Output of a DFT surrogate for possibly hypothetical materials (not simulated directly).

When TlAgCoBr₄ (thallium silver cobalt bromide) [I4̄, no. 82] is calculated with ML-r²SCAN+U, the m_h is 2.53 m0.
When AuDy₄GaMg₂S₁₀ [Pnma, no. 62] is calculated with ML-HSE06 with spin-orbit coupling where it matters, averaged at 300 K, over all directions, the average hole effective mass (HSE06) is 1.44 m0.
When C₂KO₂ [P2₁/c, no. 14] is calculated with ML-r²SCAN, the m_h is 8.1 m0.
When Ga₈MgMn₃Se₁₂Te₄ [P1̄, no. 2] is calculated with ML-r²SCAN+rVV10, the m_h is 2.70 m0.
When Ba₂SiTe₄ [I4̄, no. 82] is calculated with ML-HSE06 with spin-orbit coupling where it matters, averaged at 300 K, over all directions, the average hole effective mass (HSE06) is 0.58 m0.
When Ba₃CSb₂ [P6̄2m, no. 189] is calculated with ML-r²SCAN+rVV10, the m_h is 0.64 m0.
We ran ML-r²SCAN on BIN₂Sr₂ [Pbca, no. 61] and found that its m_h is 7.2 m0.
We ran ML-r²SCAN+U on NaKNi2F6 [R3] and found that its m_h is 22.4 m0.
We ran ML-r²SCAN on H₄SSeZr₂ [C2/c, no. 15] and found that its m_h is 0.35 m0.
We ran ML-r²SCAN+U on Cs₂KMnF₆ (cesium potassium manganese fluoride) [I4/mmm, no. 139] and found that its m_h is 7.0 m0.
We ran ML-r²SCAN on CsNaCaH₄ (cesium sodium calcium hydride) [Cmcm, no. 63] and found that its m_h is 1.74 m0.
We ran ML-r²SCAN+rVV10 on AsH₂₇C₁₅O₉ [P1̄, no. 2] and found that its m_h is 12.0 m0.
We ran ML-r²SCAN+rVV10 on Mg6Zn2Te7Se [Pbcm] and found that its m_h is 0.88 m0.
When BaCaZn2Te2O2 [P21/c] is calculated with ML-r²SCAN, the m_h is 0.64 m0.
We ran ML-r²SCAN on HSbSrZn [P3m1, no. 156] and found that its m_h is 0.35 m0.
We ran ML-r²SCAN+rVV10 on Al₃Cr₉Se₂₄TiV₂ [P1̄, no. 2] and found that its m_h is 2.43 m0.
When AgZnInF₆ (silver zinc indium fluoride) [P1̄, no. 2] is calculated with ML-r²SCAN+rVV10, the m_h is 7.2 m0.
We ran ML-r²SCAN+rVV10 on YScSnSe₅ (yttrium scandium tin selenide) [P1̄, no. 2] and found that its m_h is 0.76 m0.
We ran ML-r²SCAN on Ag₂Ga₂S₃Se [C2, no. 5] and found that its m_h is 0.88 m0.
When CaHfV2O8 [I-4m2] is calculated with ML-r²SCAN, the m_h is 3.9 m0.
When AsF₄Rb [Pbam, no. 55] is calculated with ML-r²SCAN, the m_h is 8.4 m0.
We ran ML-r²SCAN on AsCaCdFO₄ [C2/c, no. 15] and found that its m_h is 4.4 m0.
When KH₈C₄N₄ [C2/m, no. 12] is calculated with ML-r²SCAN+rVV10, the m_h is 3.7 m0.
When MgO₅PV [P1̄, no. 2] is calculated with ML-r²SCAN+U, the m_h is 5.2 m0.
When C10H20CaN2O8Se2 [P-1] is calculated with ML-r²SCAN+rVV10, the m_h is 11.3 m0.
When Sc₂SnSe₅ (scandium tin selenide) [P2₁2₁2₁, no. 19] is calculated with ML-r²SCAN+rVV10, the m_h is 0.95 m0.
We ran ML-r²SCAN on SrIr₄Se₈ (strontium iridium selenide) [P6₃/mmc, no. 194] and found that its m_h is 1.55 m0.
When BSbSe₃ [R3̄, no. 148] is calculated with ML-r²SCAN+rVV10, the m_h is 0.57 m0.
When In₂Na₂SeTe₃ [C2, no. 5] is calculated with ML-r²SCAN+rVV10, the m_h is 0.66 m0.
When C12H12CoN10O2S2 [P21/c] is calculated with ML-r²SCAN+rVV10, the m_h is 12.8 m0.
We ran ML-r²SCAN+rVV10 on BiAtCl2 [C2/m] and found that its m_h is 1.46 m0.
When Cl₉SSb [C2/m, no. 12] is calculated with ML-r²SCAN+rVV10, the m_h is 5.1 m0.